compound  symmetry  theory  result
ordered Hf0.5Ti1.5Al  P-3m1  ML-r2SCAN  mean linear CTE at room temperature 8 10⁻⁶/K
InAsO4  Cmcm  ML-r2SCAN, quasi-harmonic to first order  r2SCAN-calculated average linear thermal expansivity at room temperature 7 10⁻⁶/K
La4GdO7  Cm  ML-r2SCAN, quasi-harmonic to first order  r2SCAN-calculated average linear thermal expansivity at room temperature 9 10⁻⁶/K
ZnTiMoO6  Pbcn  ML-r2SCAN  mean linear CTE at room temperature 10 10⁻⁶/K
Sc3ZrNb2Al2  Pmmm  ML-r2SCAN, quasi-harmonic to first order  r2SCAN-calculated average linear thermal expansivity at room temperature 9 10⁻⁶/K
UN  Fm-3m  ML-r2SCAN, quasi-harmonic to first order  r2SCAN-calculated average linear thermal expansivity at room temperature 6 10⁻⁶/K
V3Si2  P4/mbm  ML-r2SCAN  mean linear CTE at room temperature 8 10⁻⁶/K
ordered BaTa2Se1.5S2.5  Pm  ML-r2SCAN+rVV10, quasi-harmonic to first order  r2SCAN-calculated average linear thermal expansivity at room temperature 8 10⁻⁶/K
Ba2InRuO6  Fm-3m  ML-r2SCAN, quasi-harmonic to first order  r2SCAN-calculated average linear thermal expansivity at room temperature 8 10⁻⁶/K
Mn2Pd3Cu2  C2/m  ML-r2SCAN, quasi-harmonic to first order  r2SCAN-calculated average linear thermal expansivity at room temperature 14 10⁻⁶/K
FePS4  Pmma  ML-r2SCAN, quasi-harmonic to first order  r2SCAN-calculated average linear thermal expansivity at room temperature 17 10⁻⁶/K
AuScTe2  P3m1  ML-r2SCAN+rVV10, quasi-harmonic to first order  r2SCAN-calculated average linear thermal expansivity at room temperature 10 10⁻⁶/K
ScMoCrBi  F-43m  ML-r2SCAN, quasi-harmonic to first order  r2SCAN-calculated average linear thermal expansivity at room temperature 13 10⁻⁶/K
Ti2AlN MAX phase  -  ML-r2SCAN  mean linear CTE at room temperature 7 10⁻⁶/K
Zr2(CN2)N2  P-3m1  ML-r2SCAN  mean linear CTE at room temperature 7 10⁻⁶/K
Sc18O21N4  R32  ML-r2SCAN, quasi-harmonic to first order  r2SCAN-calculated average linear thermal expansivity at room temperature 7 10⁻⁶/K